Approximate values: calculated results with some random noise added.

Method: approximate r²SCAN; property: (0 0 1) in-plane migration barrier; structure: germanium diffusing interstitially in AlN (charge state +4) (remark: In r2SCAN a form with the displaced host atom further from the guest, or the host further rearranged, lies up to 0.5 eV below the lowest compact form); value: 3.12 eV.
For zinc diffusing interstitially in tetragonal ZrO2 (P4_2/nmc, charge state +2) (remark: r2SCAN's barrier changed by +0.35 eV from the smaller supercell to the larger, so it may not be converged in the cell's size; With this defect the whole of the smaller supercell can distort from the tetragonal structure, and fall in r2SCAN by 0.3 eV; The lowest form's or the saddle's largest moves, in the smaller cell and then in HSE06, add up to over 0.8 Å, so HSE06's value is less sure), the 3D migration energy barrier E_m at the approximate r²SCAN level of theory is 2.81 eV.
Approximate r²SCAN puts the E_mig along [0 0 1] for V(Sn)-mediated Ti(Sn) diffusion in rutile SnO2 (P4_2/mnm, charge state -4) at 3.1 eV.
In this work, the 3D migration energy barrier E_m for gallium diffusing interstitially in bixbyite Sc2O3 (Ia-3, charge state +1) at the approximate HSE06 level is 1.16 eV.
According to approximate HSE06, the (0 0 1) in-plane migration barrier for V(Y)-mediated Zr(Y) diffusion in rhombohedral YOF (R-3m, charge state -2) (remark: In r2SCAN the search met a form with two or more host atoms on other elements' sites, 3.0 eV under the path's top) equals about 3.40 eV.
Q: What is the approximate HSE06 (0 0 1) in-plane migration barrier for Ru migration by the interstitial mechanism in AlN (P63mc, wurtzite, charge +1, unpaired electrons: 1) (remark: r2SCAN's barrier changed by +0.38 eV from the smaller supercell to the larger, so it may not be converged in the cell's size; The lowest form's or the saddle's largest moves, in the smaller cell and then in HSE06, add up to over 0.8 Å, so HSE06's value is less sure)? A: 1.8 eV.
The 3D migration energy barrier E_m that approximate HSE06 assigns to hydrogen diffusing interstitially in rhombohedral YOF (R-3m, charge state -1) is about 1.8 eV.
Evaluating the E_mig along [0 0 1] for Zn migration by the interstitial mechanism in Si2N2O (Cmc21, orthorhombic, charge +2) with approximate HSE06 gives about 0.14 eV.
